Properties predicted by machine learning for possibly hypothetical materials:

Ca₂Si(100) with a W₂B(101) overlayer; ML-r²SCAN+rVV10 with HSE06 band edges (remark: this method failed a lab check); electron injection barrier 0.17 eV
P63/mmc NiSb(0001) on P-3m1 Nd2O2S(0001); ML-r²SCAN+rVV10 with HSE06 band edges (remark: this method failed a lab check; 4f levels left out); electron injection barrier 1.30 eV
Ca₄Bi₂O(001) with a Mo₃Ga(100) overlayer; ML-r²SCAN+rVV10 with HSE06 band edges (remark: this method failed a lab check); electron injection barrier 0.59 eV
SrBi₂Ta₂O₉(100) with a CuTe(001) overlayer, fit 2; ML-r²SCAN+rVV10 with HSE06 band edges (remark: this method failed a lab check); electron injection barrier 0.56 eV
MoSe₂(0001) with a Ta₄AlC₃(0001) overlayer; ML-r²SCAN+rVV10 with HSE06 band edges (remark: this method failed a lab check); electron injection barrier 0.56 eV
Mg₃Sb₂(0001) with a ThTe(110) overlayer; ML-r²SCAN+rVV10 with HSE06 band edges (remark: this method failed a lab check); electron injection barrier -0.08 eV
C2/m NbTe2(10-1) on Cmcm AgCuS(010); ML-r²SCAN+rVV10 with HSE06 band edges (remark: this method failed a lab check); electron injection barrier 0.52 eV
LaBr₃(101̄0) with a Bi(011̄2) overlayer; ML-r²SCAN+rVV10 with HSE06 band edges (remark: this method failed a lab check); electron injection barrier 1.04 eV
Pm-3m ScAl3(100) on P63/mmc WS2(0001); ML-r²SCAN+rVV10 with HSE06 band edges (remark: this method failed a lab check); electron injection barrier 0.42 eV
Fm-3m TiN(100) on R-3m RbHoSe2(10-14); ML-r²SCAN+rVV10 with HSE06 band edges (remark: this method failed a lab check; 4f levels left out); electron injection barrier 0.54 eV
Pm-3n Nb3Pt(100) on Pmn21 Ag3PS4(100), fit 2; ML-r²SCAN+rVV10 with HSE06 band edges (remark: this method failed a lab check); electron injection barrier 1.17 eV
YPO₄(110) with a Hf(101̄1) overlayer; ML-r²SCAN+rVV10 with HSE06 band edges (remark: this method failed a lab check); electron injection barrier 2.29 eV
RuGa₂(111) with a NdZn(110) overlayer; ML-r²SCAN+rVV10 with HSE06 band edges (remark: this method failed a lab check; 4f levels left out); electron injection barrier 0.84 eV
DyCl₃(001) with a Pd₂Si(0001) overlayer; ML-r²SCAN+rVV10 with HSE06 band edges (remark: this method failed a lab check; 4f levels left out); electron injection barrier 0.54 eV
GeSb₂Te₄(0001) with a WSi₂(101) overlayer; ML-r²SCAN+rVV10 with HSE06 band edges (remark: this method failed a lab check); electron injection barrier 0.00 eV
SrO(100) with a Nb₅Te₄(100) overlayer; ML-r²SCAN+rVV10 with HSE06 band edges (remark: this method failed a lab check); electron injection barrier 3.29 eV